Predictions of a model fitted to DFT for known or invented materials

When Sc₂Ba₃O₅Br₂ (space group I4/mmm) is calculated with ML-r²SCAN+SOC, the linear-in-k valence-band spin-splitting parameter is 0.000 eV Å.